Machine-learning estimates, not calculations

crystal & theory & remark & work of separation (WoS) [J/m^2] \\
\hline
film of cubic Pd$_{16}$S$_7$(110) on orthorhombic Ni$_2$Si(100) & ML-predicted r2SCAN+rVV10 & - & 3.48 \\
film of cubic TbMg(110) on monoclinic LuNbO$_4$(010) & ML-predicted r2SCAN+rVV10 & this method failed a lab check: work of separation & 1.44 \\
film of orthorhombic YGe$_3$(001) on hexagonal MoC(10$\bar{1}$0) & ML-predicted r2SCAN+rVV10 & - & 2.77 \\
film of rhombohedral CdCN$_2$(11$\bar{2}$0) on cubic CsPbCl$_3$(110) & ML-predicted r2SCAN+rVV10 & - & 0.41 \\
film of trigonal ZrTe$_2$(0001) on hexagonal GaN(10$\bar{1}$0) & ML-predicted r2SCAN+rVV10 & this method failed a lab check: work of separation & 0.43 \\
I4/mcm Cr5B3(112) on Fm-3m Ni(100) & ML-predicted r2SCAN+rVV10 & - & 4.71 \\
I4/mmm HfH2(101) on C2/c BiO2(100) & ML-predicted r2SCAN+rVV10 & this method failed a lab check: work of separation & 2.61 \\
film of tetragonal Ta$_2$Se(001) on rhombohedral PtTe(0001) & ML-predicted r2SCAN+rVV10 & - & 0.47 \\